- Pa2Sb3Se2S3O2 (space group P4mm): ML-DFT-r2SCAN plasma frequency 3.3 eV
- tetragonal Ga4Al5Sb9 (space group I-4m2): ML-DFT-HSE06 estimated band gap E_g 1.2 eV
- film of FeMn on a-HfO2: ML-DFT-r2SCAN (remark: a learned potential made the glass) unrelaxed W_sep 2.7 J m-2
- Sc4Zn2Si8MoAs7S16 (space group P1): ML-DFT-r2SCAN clamped-ion permittivity ε_∞ computed with the r2SCAN functional 7.3
- NiB in contact with AlGaN2 (0001): ML-r²SCAN with HSE06 band edges (remark: this method failed a lab check) n-SBH 2.2 eV
- monoclinic V2O5 (001)/pyrochlore La2Zr2O7 (110) heterostructure: ML-r²SCAN+rVV10 with HSE06 band edges E_v(V2O5) - E_v(La2Zr2O7) -1.7 eV
- cubic ZrMo2 (100) on an orthorhombic Na2S5 (011) substrate: ML-r²SCAN+rVV10 with HSE06 band edges (remark: this method failed a lab check) n-SBH 1.6 eV
- monolayer MoSSe (S side down) on ZrC(100): ML-r²SCAN+rVV10 unrelaxed work of adhesion 0.6 J m-2
- cubic AgCl (110)/cubic CdF2 (110) heterostructure: ML-r²SCAN+rVV10 with HSE06 band edges E_v(AgCl) - E_v(CdF2) 3.2 eV
- AgMg2Te4 (space group Pm): ML-DFT-r2SCAN B_0 37 GPa
- HfSe2 monolayer/NbSe2 interface: ML-r²SCAN+rVV10 with HSE06 band edges (remark: this method failed a lab check) n-SBH 0.9 eV
- tetragonal CsBaNp2O7 (space group P4/mmm): ML-DFT-r2SCAN hole eff. mass 7 mₑ
- NiPtO2 (space group R-3m), O migration by the vacancy mechanism, path: the easiest: ML-r²SCAN+U on a learned potential's paths migration energy barrier 3.4 eV
- monoclinic Ba2PdH4 (space group P2_1/m), (100) face, from the bulk band edges: ML-DFT-r2SCAN ionization potential 3.2 eV
- a-GeSbTeS (atomic ratio Ge:Sb:Te:S = 12:20:34:34): ML-DFT-r2SCAN (remark: a learned potential made the glass) static dielectric constant 22
- orthorhombic Y2Cu2O5 (space group Pmmn), (110) face: ML-DFT-r2SCAN ionization potential 4.5 eV
- orthorhombic TiMnFeO5 (space group Pbam): ML-r²SCAN+U hole eff. mass 6 mₑ
- monoclinic ZnV2O6 (space group C2/m), Al dopant on a Zn site: ML-r²SCAN with HSE06 band edges (remark: further charges may be stable) transition level ε(+1/0) measured from the VBM 2.9 eV
- monoclinic Sr3B2S6 (space group C2/c), neutral S monovacancy, sulfur chemical potential at its upper limit: ML-DFT-r2SCAN formation energy E_f 3.8 eV
- amorphous As12Ge7S81: an ML model of a learned potential mass density ρ_m 2.3 g/cm^3
- a-SrTe (atomic ratio Sr:Te = 39:61): ML-r²SCAN+rVV10 (remark: a learned potential made the glass) elastic modulus (E) 29 GPa
- Zr4PTe4 (space group C2/m): ML-r²SCAN+rVV10 ΔH_f -1.2 eV atom⁻¹
- CaPtAuAl5 (space group Imm2): ML-DFT-r2SCAN estimated band gap E_g 0.0 eV
- tetragonal Na4HfSe4 (space group P4_2/nmc), Hf monovacancy, growth conditions giving the lowest defect formation energy: ML-r²SCAN with HSE06 band edges (remark: further charges may be stable) defect formation energy with E_F halfway between the VBM and CBM 2.1 eV
- tetragonal Mg2Pt5AlB2 (space group P4/mbm): ML-DFT-r2SCAN ΔH_f -0.7 eV atom⁻¹
- monoclinic Ga2Ti4O9 (space group C2/c): ML-DFT-HSE06 estimated band gap E_g 1.6 eV
- film of Fe3Cr on a-SiO2: ML-DFT-r2SCAN (remark: a learned potential made the glass; this method failed a lab check) effective work function (EWF) 4.2 eV
- La(001) on TeO2(101) (paratellurite structure): ML-r²SCAN+rVV10 (remark: this method failed a lab check) work of separation W_sep 4.6 J m-2
- rhombohedral Mg16RhSn15O48 (space group R3): ML-DFT-r2SCAN hole eff. mass 15 mₑ
- interface of β-AlGaO3 with β-Ga0.5Al1.5O3, pseudomorphic on β-Al0.25In0.25Ga1.5O3(010): an ML model of a dielectric-dependent hybrid + spin-orbit coupling (remark: this method failed a lab check) E_c(β-Al1.5Ga0.5O3) - E_c(β-AlGaO3) 0.4 eV
- tetragonal Na4TeO5 (space group I4): ML-DD-r²SCANH with spin-orbit coupling estimated band gap E_g 5.8 eV
- tetragonal BaAg2SiSe4 (space group I-42m): ML-DFT-r2SCAN electron effective mass m* 0.20 mₑ